Estimates for ideal, clean interfaces

Nb$_{5}$B$_{6}$(010) (Cmmm) on HfO$_{2}$(001) (P4$_{2}$/nmc) / ML-estimated r2SCAN+rVV10 (remark: this method failed a lab check: work of separation) / W$_{sep}$: 2.5 J m⁻²
P6/mmm TiB2(10-12) on P4/mmm SrNb4O6(001) / ML-estimated r2SCAN+rVV10 / W$_{sep}$: 2.6 J m⁻²
MoP$_{2}$(010) (Cmc2$_{1}$) on ZnO$_{2}$H$_{2}$(001) (P2$_{1}$2$_{1}$2$_{1}$) / ML-estimated r2SCAN+rVV10 (remark: this method failed a lab check: work of separation) / W$_{sep}$: 1.1 J m⁻²
InN(11$\bar{2}$0) (P6$_{3}$mc) on Ge(110) (Fd$\bar{3}$m) / ML-estimated r2SCAN+rVV10 / W$_{sep}$: 1.8 J m⁻²
Al$_{3}$Sc(111) coating on NbN(110) (rock salt type) / ML-estimated r2SCAN+rVV10 (remark: this method has passed no lab check, and failed one on pairs that react) / W$_{sep}$: 3.1 J m⁻²
Sb(0001) coating on NaTaO$_{3}$(120) (orthorhombic perovskite type) / ML-estimated r2SCAN+rVV10 (remark: this method failed a lab check: a work of adhesion's change between two substrates) / W$_{sep}$: 0.3 J m⁻²
CoAl(110) on Ta2O5(100) (B-type pentoxide structure) / ML-estimated r2SCAN+rVV10 (remark: this method failed a lab check: a work of adhesion's change between two substrates) / W$_{sep}$: 1.2 J m⁻²
YCu$_{5}$(0001) (P6/mmm) on PtSe$_{2}$(0001) (P$\bar{3}$m1) / ML-estimated r2SCAN+rVV10 / W$_{sep}$: 1.6 J m⁻²
P2/c InNbO4(110) on Immm CsS(101) / ML-estimated r2SCAN+rVV10 / W$_{sep}$: 0.8 J m⁻²
CoB(110) (Pnma) on SrMoO$_{4}$(001) (I4$_{1}$/a) / ML-estimated r2SCAN+rVV10 (remark: this method failed a lab check: work of separation) / W$_{sep}$: 1.1 J m⁻²
Nb$_{5}$Si$_{3}$(110) (I4/mcm) on IrAs$_{3}$(110) (Im$\bar{3}$) / ML-estimated r2SCAN+rVV10 (remark: this method failed a lab check: work of separation) / W$_{sep}$: 3.7 J m⁻²
Pnma SnS(100) on F-43m InSb(110) / ML-estimated r2SCAN+rVV10 / W$_{sep}$: 0.3 J m⁻²
Al(001) on YTaO4(010) (M′-fergusonite structure) / ML-estimated r2SCAN+rVV10 (remark: this method failed a lab check: a work of adhesion's change between two substrates) / W$_{sep}$: 0.7 J m⁻²
Ti$_{5}$Si$_{4}$(001) (P4$_{1}$2$_{1}$2) on ScAuSn(100) (F$\bar{4}$3m) / ML-estimated r2SCAN+rVV10 (remark: this method failed a lab check: work of separation) / W$_{sep}$: 2.8 J m⁻²
Lu(0001) (P6$_{3}$/mmc) on NiSi$_{2}$(111) (Fm$\bar{3}$m) / ML-estimated r2SCAN+rVV10 / W$_{sep}$: 3.3 J m⁻²
HfN(100) (Fm$\bar{3}$m) on GeS(100) (Pnma) / ML-estimated r2SCAN+rVV10 (remark: this method failed a lab check: work of separation) / W$_{sep}$: 1.2 J m⁻²
KNdTe$_{2}$(10$\bar{1}$4) (R$\bar{3}$m) on InI(010) (Cmcm) / ML-estimated r2SCAN+rVV10 / W$_{sep}$: 0.5 J m⁻²
Ti$_{2}$AlC(0001) (P6$_{3}$/mmc) on NaYS$_{2}$(10$\bar{1}$4) (R$\bar{3}$m) / ML-estimated r2SCAN+rVV10 (remark: this method failed a lab check: work of separation) / W$_{sep}$: 1.6 J m⁻²
Fd-3m ZrMo2(100) on C2/m CuAl(001) / ML-estimated r2SCAN+rVV10 / W$_{sep}$: 3.7 J m⁻²
Pd(111) on RuB2(110) (ruthenium diboride structure) / ML-estimated r2SCAN+rVV10 (remark: this method has passed no lab check, and failed one on pairs that react) / W$_{sep}$: 4.2 J m⁻²
Pm-3m TiTc(100) on Pa-3 RuTe2(100) / ML-estimated r2SCAN+rVV10 (remark: this method failed a lab check: work of separation) / W$_{sep}$: 3 J m⁻²
Cmcm LaRh(010) on P-3m1 La2O3(0001) / ML-estimated r2SCAN+rVV10 (remark: this method failed a lab check: work of separation) / W$_{sep}$: 0.8 J m⁻²
Ni(111) on Mo-ended Mo2B(001) (CuAl2 structure) / ML-estimated r2SCAN+rVV10 (remark: this method has passed no lab check, and failed one on pairs that react) / W$_{sep}$: 4.9 J m⁻²
Rh(001) coating on RhSi(110) (FeSi type) / ML-estimated r2SCAN+rVV10 (remark: this method has passed no lab check, and failed one on pairs that react) / W$_{sep}$: 4.3 J m⁻²